- BaGe4O9 (P321), substitutional iron impurity at the germanium site, at the allowed chemical potentials that minimize its formation energy: ML-r²SCAN with HSE06 band edges (remark: further charges may be stable) defect formation energy at mid-gap 0.86 eV
- Mg2Zn2Te3Se (C2), vacant magnesium site, at the allowed chemical potentials that minimize its formation energy: ML-r²SCAN+rVV10 with HSE06 band edges (remark: further charges may be stable) defect formation energy at mid-gap 1.09 eV
- IrAs3 (Im-3), substitutional carbon impurity at the arsenic site, at the allowed chemical potentials that minimize its formation energy: ML-r²SCAN with HSE06 band edges (remark: further charges may be stable) defect formation energy at mid-gap 3.22 eV
- Y3Ga5O12 (Ia-3d), substitutional hafnium impurity at the yttrium site, at the allowed chemical potentials that minimize its formation energy: ML-r²SCAN with HSE06 band edges (remark: further charges may be stable) defect formation energy at mid-gap -0.51 eV
- Zn3O(SO4)2 (P2_1/m), substitutional aluminum impurity at the zinc site, at the allowed chemical potentials that minimize its formation energy: ML-r²SCAN with HSE06 band edges (remark: further charges may be stable) defect formation energy at mid-gap 0.53 eV
- Y3Au3Bi4 (I-43d), substitutional rhodium impurity at the yttrium site, at the allowed chemical potentials that minimize its formation energy: ML-r²SCAN+rVV10 with HSE06 band edges (remark: further charges may be stable) defect formation energy at mid-gap 2.43 eV
- ZrNO4 (P2_1/m), zirconium antisite on the nitrogen site, at the allowed chemical potentials that minimize its formation energy: ML-r²SCAN with HSE06 band edges (remark: further charges may be stable) defect formation energy at mid-gap 3.47 eV
- ordoñezite (ZnSb2O6), substitutional fluorine impurity at the oxygen site, at the allowed chemical potentials that minimize its formation energy: ML-r²SCAN with HSE06 band edges (remark: further charges may be stable) defect formation energy at mid-gap -0.76 eV